# Learned estimates of DFT results for possibly hypothetical materials (not first-principles results)

Task: estimate the ML-r²SCAN+rVV10 result for α-W(110) on top of tetragonal Ba2ZrO4(001) (remark: this method failed a lab check).
Answer: work of separation (WoS) 1.19 J m⁻²

Q: What does ML-r²SCAN+rVV10 give for hcp osmium(0001) on top of hexagonal vanadium aluminum carbide (0001) (remark: this method failed a lab check)?
A: The work of separation (WoS) is 6.57 J m⁻².

Q: What does ML-r²SCAN+rVV10 give for cubic aluminum phosphide (100) on top of kesterite CZTS(001), fit 2 (remark: this method failed a lab check)?
A: The work of separation (WoS) is 2.59 J m⁻².

Q: What does ML-r²SCAN+rVV10 give for orthorhombic La2TiO5(100) on top of kesterite CZTS(100) (remark: this method failed a lab check)?
A: The work of separation (WoS) is 0.83 J m⁻².

Task: estimate the ML-r²SCAN+rVV10 result for D88 pentatitanium trisilicide (0001) on top of cubic MgSe2(110) (remark: this method failed a lab check).
Answer: work of separation (WoS) 3.25 J m⁻²

Q: What does ML-r²SCAN+rVV10 give for β′-TaRu(101) on top of C-type thulium oxide (110) (remark: this method failed a lab check)?
A: The work of separation (WoS) is 2.04 J m⁻².

Task: estimate the ML-r²SCAN+rVV10 result for cubic titanium carbide (100) on top of trigonal lanthanum oxide (0001) (remark: this method failed a lab check).
Answer: work of separation (WoS) 1.16 J m⁻²

Q: What does ML-r²SCAN+rVV10 give for half-Heusler lithium zinc nitride (110) on top of rhombohedral lithium tantalate (11-20) (remark: this method failed a lab check)?
A: The work of separation (WoS) is 1.98 J m⁻².

Task: estimate the ML-r²SCAN+rVV10 result for Pbcn W2C(101) on P-3m1 BaCd2As2(0001) (remark: this method failed a lab check).
Answer: work of separation (WoS) 2.39 J m⁻²

Task: estimate the ML-r²SCAN+rVV10 result for P4/mmm MnGa(001) on Pa-3 PtP2(100) (remark: this method failed a lab check).
Answer: work of separation (WoS) 3.29 J m⁻²

Q: What does ML-r²SCAN+rVV10 give for hexagonal dysprosium(0001) on top of cubic sodium bromide (110) (remark: this method failed a lab check)?
A: The work of separation (WoS) is 0.67 J m⁻².

Task: estimate the ML-r²SCAN+rVV10 result for orthorhombic silver thiophosphate (110) on top of tetragonal Si3Ge(110) [diamond structure (100)] (remark: this method failed a lab check).
Answer: work of separation (WoS) 1.20 J m⁻²

Task: estimate the ML-r²SCAN+rVV10 result for α-SnWO4(010) on top of orthorhombic Pd3S(110) (remark: this method failed a lab check).
Answer: work of separation (WoS) 1.37 J m⁻²

Q: What does ML-r²SCAN+rVV10 give for orthorhombic aluminum tantalate (010) on top of cubic chromium nitride (100) (remark: this method failed a lab check)?
A: The work of separation (WoS) is 2.03 J m⁻².

Q: What does ML-r²SCAN+rVV10 give for cubic magnesium sulfide (100) on top of cubic barium sulfide (100) (remark: this method failed a lab check)?
A: The work of separation (WoS) is 0.43 J m⁻².

Task: estimate the ML-r²SCAN+rVV10 result for antifluorite lithium oxide (111) on top of tetragonal barium titanate (100) (remark: this method failed a lab check).
Answer: work of separation (WoS) 1.52 J m⁻²

Task: estimate the ML-r²SCAN+rVV10 result for MAX-phase Ti2GaN(0001) on top of hexagonal strontium(0001) (remark: this method failed a lab check).
Answer: work of separation (WoS) 2.11 J m⁻²

Q: What does ML-r²SCAN+rVV10 give for Fd-3m La2Hf2O7(110) on F-43m LiAlGe(110) (remark: this method failed a lab check)?
A: The work of separation (WoS) is 0.83 J m⁻².

Task: estimate the ML-r²SCAN+rVV10 result for 413 MAX phase AlTi4N3(0001) on top of trigonal BaMg2Bi2(0001) (remark: this method failed a lab check).
Answer: work of separation (WoS) 2.05 J m⁻²

Q: What does ML-r²SCAN+rVV10 give for hexagonal zirconium(0001) on top of rhombohedral aluminum carbide (0001) (remark: this method failed a lab check)?
A: The work of separation (WoS) is 2.13 J m⁻².

Task: estimate the ML-r²SCAN+rVV10 result for rhombohedral cesium oxide (0001) on top of loellingite iron diarsenide (010) (remark: this method failed a lab check).
Answer: work of separation (WoS) 0.54 J m⁻²

Task: estimate the ML-r²SCAN+rVV10 result for α-BiTaO4(010) on top of rhombohedral PdCoO2(01-15), fit 3 (remark: this method failed a lab check).
Answer: work of separation (WoS) 1.44 J m⁻²

Q: What does ML-r²SCAN+rVV10 give for monoclinic xenon tetrafluoride (100) on top of hexagonal YCu5(10-10) (remark: this method failed a lab check)?
A: The work of separation (WoS) is 5.49 J m⁻².

Task: estimate the ML-r²SCAN+rVV10 result for F-43m AlP(100) on I-42d CuInSe2(110), fit 2 (remark: this method failed a lab check).
Answer: work of separation (WoS) 1.37 J m⁻²